Machine-learning estimates, not calculations

According to ML-estimated r²SCAN+rVV10, P63/mmc Tm(10-10) on P4mm BaTiO3(110) (remark: this method failed a lab check: work of separation) has an ideal work of separation of 2.7 J/m2.
At the ML-estimated r²SCAN+rVV10 level, a film of cubic ScNi$_{2}$(110) on cubic Rb$_{2}$S(111) (remark: this method failed a lab check: work of separation) shows an ideal work of separation of 0.82 J/m2.
According to ML-estimated r²SCAN+rVV10, a film of hexagonal Pd$_{2}$Ge(11$\bar{2}$1) on cubic NbRuSb(110) (remark: this method failed a lab check: work of separation) has an ideal work of separation of 2.59 J/m2.
According to ML-estimated r²SCAN+rVV10, a film of tetragonal Pt$_{2}$Si(100) on hexagonal InGaO$_{3}$(11$\bar{2}$0) (remark: this method failed a lab check: work of separation) has an ideal work of separation of 1.82 J/m2.
At the ML-estimated r²SCAN+rVV10 level, a film of trigonal Ti$_{6}$O(0001) on cubic ZrB$_{12}$(111) shows an ideal work of separation of 8.53 J/m2.
At the ML-estimated r²SCAN+rVV10 level, a film of orthorhombic HfTe$_{5}$(021) on hexagonal ZrTe(10$\bar{1}$1) shows an ideal work of separation of 1.55 J/m2.
At the ML-estimated r²SCAN+rVV10 level, a film of tetragonal NbP(001) on monoclinic Y$_{2}$Si$_{2}$O$_{7}$(110) (remark: this method failed a lab check: work of separation) shows an ideal work of separation of 2.03 J/m2.
According to ML-estimated r²SCAN+rVV10, a film of hexagonal ZrNi$_{3}$(10$\bar{1}$0) on cubic Nb(110) has an ideal work of separation of 4.5 J/m2.
At the ML-estimated r²SCAN+rVV10 level, a film of cubic Ag(100) on orthorhombic ZrPtGe(101) shows an ideal work of separation of 2.21 J/m2.
At the ML-estimated r²SCAN+rVV10 level, a film of cubic TmIn$_{3}$(110) on cubic CdTe(100) (remark: this method failed a lab check: work of separation) shows an ideal work of separation of 1.11 J/m2.
According to ML-estimated r²SCAN+rVV10, a film of cubic ScNi$_{2}$(100) on tetragonal Nb$_{4}$N$_{5}$(001) has an ideal work of separation of 3.7 J/m2.
According to ML-estimated r²SCAN+rVV10, a film of cubic Mo$_{3}$Ge(111) on trigonal InSiTe$_{3}$(0001) (remark: this method failed a lab check: work of separation) has an ideal work of separation of 2.52 J/m2.
At the ML-estimated r²SCAN+rVV10 level, a film of orthorhombic Bi$_{2}$GeO$_{5}$(110) on trigonal CaZn$_{2}$As$_{2}$(10$\bar{1}$1) shows an ideal work of separation of 0.8 J/m2.
At the ML-estimated r²SCAN+rVV10 level, the Pt(111)/YSi(010) interface (remark: this method has passed no lab check, and failed one on pairs that react) shows an ideal work of separation of 3.87 J/m2.
According to ML-estimated r²SCAN+rVV10, a film of hexagonal TiSe(10$\bar{1}$0) on rhombohedral Sr$_{3}$V$_{2}$O$_{8}$(0001) (remark: this method failed a lab check: work of separation) has an ideal work of separation of 0.26 J/m2.
At the ML-estimated r²SCAN+rVV10 level, P-62m CaAgAs(10-10) on Fd-3m Gd2Sn2O7(110) shows an ideal work of separation of 1.15 J/m2.
At the ML-estimated r²SCAN+rVV10 level, a film of tetragonal TaNi$_{2}$(001) on cubic Th(110) shows an ideal work of separation of 3.53 J/m2.
At the ML-estimated r²SCAN+rVV10 level, a film of tetragonal Mo$_{3}$B$_{2}$(110) on tetragonal MgH$_{2}$(100) (remark: this method failed a lab check: work of separation) shows an ideal work of separation of 2.67 J/m2.
At the ML-estimated r²SCAN+rVV10 level, I4/mcm Ni2B(211) on Pm-3n Nb3Pt(100) shows an ideal work of separation of 4.55 J/m2.
At the ML-estimated r²SCAN+rVV10 level, Pnma Cr3C2(100) on Pnma LaYO3(100) (remark: this method failed a lab check: work of separation) shows an ideal work of separation of 2.14 J/m2.
At the ML-estimated r²SCAN+rVV10 level, Fm-3m Ni(111) on Pnma Pt2Ge3(100) shows an ideal work of separation of 3.29 J/m2.
At the ML-estimated r²SCAN+rVV10 level, a film of cubic CoCr$_{2}$O$_{4}$(110) on tetragonal CdSnP$_{2}$(110) shows an ideal work of separation of 1.18 J/m2.
According to ML-estimated r²SCAN+rVV10, a film of cubic LaB$_{6}$(111) on cubic CoGa(110) has an ideal work of separation of 2.06 J/m2.
At the ML-estimated r²SCAN+rVV10 level, a film of orthorhombic Cu$_{2}$CdSiSe$_{4}$(010) on trigonal Nd$_{2}$O$_{3}$(0001) shows an ideal work of separation of 0.71 J/m2.